| Crystal | Method | Remark | Density [g/cm³] |
|---|---|---|---|
| amorphous Al48Ta42N10 oxide | ML-r2SCAN+rVV10 | a learned potential made the glass | 5.67 |